Surrogate-model predictions

surrogate HSE06 run on anatase titanium dioxide in I4_1/amd, B–Li complex (B_Ti–Li_Ti) (remark: shallow levels aren't counted) finished: transition level below conduction band (0/-1) = 2.4 eV